Estimates, from a fitted model

# ML-estimated Debye temperature [K]; ML-estimated bulk modulus K [GPa]; ML-estimated coefficient of thermal conductivity [W/(m K)]
YPt2As2 | 224 134 14
Ni2 Te2 Tl1 | 162 42.7 12
O2 S5 Si1 | 244 11.8 3.4
Au1 F2 In1 | 163 49.2 18
cubic Fe0.89Ga0.11 (space group #229) | 405 142 22
HfAu0.59Al1.41 | 349 143 18
LaFePO0.89F0.11 | 360 99 3.4
TiGaCu2 | 351 131 31
Gd1 Sn1 Zn1 | 271 64 3.6
MnOsC2 | 463 270 24
La2Mg4PtFe | 233 57 3.9
Rh0.9Ru0.1 | 462 263 90
RhSnB2 | 414 183 26
H10 O10 S1 Ta1 | 304 21.4 1.2
Al9 Ba1 Ni2 | 429 80 41
Si4 Y1 | 480 92 21
Pd1 Rb2 S2 | 216 37.6 1.7
Bi0.5Pb1.5Pd | 157 72 18
LaP3Pt | 349 134 3.0
P1 Pb1 Se2 | 160 33.9 0.9
Cs1 Cu1 Ho2 Se4 | 211 47.8 1.1
La1 Li1 P2 | 368 64 2.6
Al3 Ce1 S6 | 335 52 1.4
Co1 Ge2 Yb1 | 264 105 14
K0.3Rb0.7I | 112 11.5 1.4
In1 Rh2 | 277 184 17
Sn0.93In0.07Te | 193 37.1 2.1
B2 Gd1 Ni2 O1 | 448 177 16
Ir1 Mg4 Ni1 Si2 | 452 94 34
Co1 Li1 S2 | 387 66 5.6
RuMnBi | 216 95 8
Sn7Mo3 | 267 108 4.7